Estimates, from a fitted model

Columns: ML-estimated band gap [eV]; ML-estimated highest optical mode frequency [THz]; ML-estimated enthalpy of formation [eV/atom]; ML-estimated Debye temperature [kelvins]; ML-estimated hardness [GPa]
CsErZnS3 is 3.33 10 -1.78 221 2.4
Na2ZnSiS4 is 3.83 17 -1.17 292 2.0
Al2Zn0.85Cd0.15S4 is 3.68 13 -1.28 409 4.5
TaCu1.2Ag1.8Se4 is 2.25 8.1 -0.50 166 1.7
Sr2TiIrO6 is 0.68 23 -2.65 382 10
CsHf0.12W1.88O6 is 3.20 30 -2.33 287 5.3
K2Sr6Sm5Ga3Te19 is 1.28 6.4 -1.45 170 2.0
Ag6AsO5Cl [F-43m, No. 216] is 1.77 21 -0.60 185 1.4
Ge0.07TePb0.93 is 0.30 1.2 -0.34 170 0.40
NaInSn2O6 is 3.55 22 -1.96 468 7.4
Ba3Ge2S7 is 3.05 13 -1.55 221 2.2
Fe1.92Ce0.08O3 is 2.13 20 -1.80 563 9
RbGa0.6Lu0.4S2 is 3.35 11 -1.58 211 2.0
MgInGaTe4 [I-4, No. 82] is 1.73 7.7 -0.59 183 2.0
Na2CuAsS3 is 2.05 12 -0.73 252 1.3
Na3Y(AsS4)2 is 2.30 13 -0.98 237 1.4
Rb6Ti2Te7S6 is 1.22 12 -1.05 169 1.4
FeNiO2 is 2.46 16 -1.37 481 5.1
Rb2Ga2S5 is 3.04 13 -1.15 205 1.5
Dy3AlS6 is 2.92 13 -2.10 295 4.2
Zn2TeSe is 2.23 6.4 -0.72 249 1.3
Au3PS4 is 2.04 16 -0.10 143 1.6
ordered Ba1.5Ca0.5PtO3 is 1.41 18 -2.30 304 6.0
Sm2NiSe4 is 0.80 6.9 -1.58 241 2.9
Cu6PS5Br0.4Cl0.6 is 2.22 15 -0.38 281 2.3
PrSm9TaV3O25 is 3.16 26 -3.46 393 7.6
CdAl2Se3.68S0.32 [I-4, No. 82] is 3.09 12 -1.01 244 2.3
Al0.001TeSn0.999 is 0.22 1.2 -0.31 203 0.50
Cs2CuF4 is 3.37 15 -2.57 192 1.8
KYSiSe4 is 2.72 13 -1.43 196 2.2
CuIn0.27Ga0.73S1.98Se0.02 is 2.06 11 -0.70 321 3.7
BaTeSb2O9 is 3.26 26 -1.81 355 5.8